Surrogate-model predictions

Calculations on the magnesium orthogermanate (110) (Fd-3m)/cobalt(111) (Fm-3m) interface with ML-r²SCAN+rVV10 (remark: this method failed a lab check) yield a work of separation W_sep of 2.28 J/m2. Calculations on a (112)-oriented surface of tetragonal Nb5Ti2 [I4/mmm] with ML-r2SCAN meta-GGA yield a work function Φ of 4.03 eV. Calculations on a Si-on-P substitution (Si_{P}) in orthorhombic Ca2Ga5P5 [Pnma] with ML-r²SCAN+rVV10 with HSE06 band edges (remark: further charges may be stable) yield a (0/−) defect level above the top of the valence band of 0.02 eV. Calculations on the Ga0.8125Al0.1875N/In0.125Al0.3125Ga0.5625N interface, strained to GaN (0001) with ML-HSE06 with spin–orbit coupling (remark: this method failed a lab check) yield a conduction band lineup (In0.125Al0.3125Ga0.5625N measured from Al0.1875Ga0.8125N) of -0.23 eV. Calculations on a Zr-on-Er substitution (Zr_{Er}) in xenotime ErPO4 with ML-HSE06 hybrid DFT (remark: further charges may be stable; 4f levels left out) yield a (+/0) defect level above the top of the valence band of 5.20 eV. With ML-r²SCAN+rVV10 with HSE06 band edges, we obtain for nickel monosilicide (001) (Pnma) on AgYTe2(001) (P-421m) (remark: this method failed a lab check) a Schottky barrier Φn of 0.52 eV. Calculations on tetragonal SbAuF4 [I4/mcm] with ML-r2SCAN meta-GGA yield an effective mass of a hole (m*h) of 3.8 m0. With ML-r2SCAN meta-GGA, we obtain for cubic CsGaAl4S8 [F-43m] a r2SCAN-calculated ε_inf of 5.42.